Properties predicted by machine learning for possibly hypothetical materials.

formula & symmetry & system & functional & remark & result \\
\hline
ordered Hg0.5Cd0.5Te & P-4m2, tetragonal & Cd vacancy (V_Cd) diffusion, ion charge: 2, path: the easiest & ML-r2SCAN+rVV10 on a learned potential's paths & - & migration barrier 1.05 eV \\
Zn0.4375Cd0.5625Se/Hg0.3125Cd0.0625Mg0.625S0.3125Se0.6875 on InP(110) & - & - & ML-HSE06 with spin–orbit coupling & this method failed a lab check & electron barrier from the first layer into the second 0.00 eV \\
Sr2ScTc2AgW2O14 & P21 & - & ML-DFT-r2SCAN & - & mean electron effective mass 2.31 electron masses \\
amorphous As52Te25Ge23 & - & - & ML-r2SCAN+D3 & a learned potential made the glass & formation energy 0.09 eV/atom \\
C3Cr2Ga3Sc4 & R-3m, rhombohedral & - & ML-DFT-r2SCAN & - & plasma frequency 2.47 eV \\
GaScO3 in contact with InP & - & - & ML-r2SCAN with hybrid band edges & a learned potential made the glass; this method failed a lab check & electron barrier 1.75 eV \\
Ta7P4 & C2/m & - & ML-DFT-PBEsol & - & resistivity at 300 K 94 μΩ cm \\
LaMg14Ni & Amm2, orthorhombic & - & ML-DFT-r2SCAN & - & plasma energy in r2SCAN 3.60 eV \\